rhombohedral LiV₃Br₈ (R3̄m, #166) by ML-r²SCAN+rVV10 -> net moment 0.677 μB per atom
tetragonal YCu₆Si₂ (P4/mmm, #123) by ML-DFT-r2SCAN -> unscreened plasma energy of free electrons 5.83 eV